| Crystal | Space group | Theory | Imaginary dielectric function ε2 (interband only) at 1.25 eV |
|---|---|---|---|
| CaNi2 | Fd-3m | ML-r²SCAN | 34.0 |
| Ni8PtSi4B2 | I-42m | ML-r²SCAN | 25.8 |